Estimated by a model fitted to DFT

At the estimated HSE06 level, a single In atom replacing Sn next to Te occupying one O site in rutile SnO2 (remark: shallow levels aren't counted) shows a +1/-1 charge-state transition energy above the VBM of 1.72 eV.
At the ML-HSE06 level, a single Zn atom replacing C and the V_Si defect on neighbouring sites in 4H-SiC (space group P63mc) (remark: shallow levels aren't counted) shows a -1/-2 level, VBM-referenced of 1.92 eV.
At the ML-estimated HSE06 level, Sc at a site normally held by Mg paired with substitutional Zn on the Mg site at nearest-neighbour distance in periclase (MgO) (remark: shallow levels aren't counted) shows a transition level above valence band (0/-1) of 6.3 eV.
According to ML-HSE06, Ru on Ge's site next to Sb on Ge's site in zinc-blende SiGe (space group F-43m) (an ordered alloy) (remark: shallow levels aren't counted) has a location of ε(+3/+2) above the valence band edge of 0.11 eV.